Estimates for ideal, clean interfaces

Fddd Ag₂SO₄ (011) with a P4̄m2 InGaP₂ (100) [zincblende (110)] overlayer was studied in estimated r²SCAN+rVV10, where its work of separation per unit area equals 1.28 J/m^2.
Within estimated r²SCAN+rVV10, Pmmn Cu3Sn(001) on Pca21 Bi2MoO6(100) (remark: this method failed a lab check: work of separation) is found to have a work of separation per unit area of 0.63 J/m^2.
Pm3̄n V₃Sb (110) with a Fd3̄m LiGa (110) overlayer was studied in estimated r²SCAN+rVV10, where its work of separation per unit area equals 3.27 J/m^2.
Within estimated r²SCAN+rVV10, P4/nmm Ba2OTe(001) on R-3c GaF3(01-12) is found to have a work of separation per unit area of 0.5 J/m^2.